To the reader: each result here is what a machine-learned model estimates the named functional would give, not a calculation or measurement. Some random noise has been added.

ML-estimated r2SCAN+rVV10 puts the work of adhesion (energy per area to part the interface into relaxed surfaces, leaving the impurity where the energy is lower) for TaN-terminated ε-Fe2N-type Ta2N (10-11) coated with Mo (110), with 1/4 ML of Cl at the boundary (remark: this method has passed no lab check, and failed one on pairs that react) at 1.8 J m⁻².
For reference, the ML-estimated HSE06 interstitial trapping energy for the complex formed when an extra Cl atom between lattice sites joins a cluster of three Zn substituted next to a vacancy in diamond cubic Si (Fd-3m) (remark: all defects neutral) is 5.2 eV.
The ML-estimated r²SCAN number for the interface segregation energy of an extra Sc atom between lattice sites at the interface that Ge (110) forms with NiSi (remark: an idealized interface) is -2.33 eV.
We consider an interstitial cobalt atom adjacent to an interstitial titanium atom (Co$_{i}$–Ti$_{i}$) in rutile germanium oxide, for which the ML-estimated HSE06 pairing energy (energy released on pairing) for neutral defects is about 0.30 eV.
The short answer is that the ML-estimated r2SCAN+rVV10 relaxed separation energy per unit area for a film of Pd (001) on M′-fergusonite-type YTaO4 (010) with 0.43 ML of N at the interface (remark: this method failed a lab check: a work of adhesion's change between two substrates) is about 0.7 J m⁻².
In ML-estimated HSE06, the pairwise binding energy associated with the 1NN complex of an adsorbed Ti atom with Fe on the W sublattice in monolayer WSe2 (remark: all defects neutral) is about 3.7 eV.
Modelling Y5Si3 (Mn5Si3 type) on Ge (001) with one O atom in an interstitial position at the interface (remark: an idealized interface) with ML-estimated r²SCAN, one finds that the segregation energy (best interface site versus semiconductor bulk, negative values favour pile-up) is -4.65 eV.
Within ML-estimated HSE06, the binding energy of the complex (neutral pair from neutral constituents, positive = bound) for Ag on W's site next to Bi on Se's site in 2H-WSe2 (P63/mmc) comes to 1.01 eV.
The ML-estimated r2SCAN+rVV10 film-substrate work of separation (including relaxation, with the impurity remaining on the surface where it is more stable) for Bi (0001) on calcium hexaboride-type LaB6 (111) with a sheet density of 1.0e15 Cl atoms per cm² between them (remark: this method has passed no lab check, and failed one on pairs that react) is about 0.57 J m⁻².
Based on ML-estimated HSE06, the neutral-interstitial binding energy for one Zr atom in an interstitial position attached to a cluster of two C substituted next to a vacancy in elemental silicon (Si) is estimated at 4.7 eV.
Next is the V_O-Co_i associate in bixbyite indium oxide (Ia-3), where ML-estimated HSE06 puts the binding energy (positive if they attract) (between neutral defects) at 0.8 eV.
If ML-estimated HSE06 is used for the Bi_Hf–Br_O center in HfO2 (Pca21), the resulting binding energy of the complex (> 0 is attractive) for neutral pair from neutral constituents is 1.35 eV.
With exchange and correlation described by ML-estimated r²SCAN, the relaxed work of separation (cost per unit area of detaching the film, with the impurity on the more favourable face) for Cd (0001)/Al-terminated 211 MAX-type Ti2AlN (0001) with C at an areal density of 13.1 nm^-2 between film and substrate (remark: not checked against measurements) is 0.3 J m⁻².
If ML-estimated r²SCAN is used for the interface between Au (111) and HfO2 (-111) (baddeleyite type) containing C at a dose of 4.6e14 cm^-2 (remark: not checked against measurements), the resulting relaxed separation work is 0.0 J m⁻².
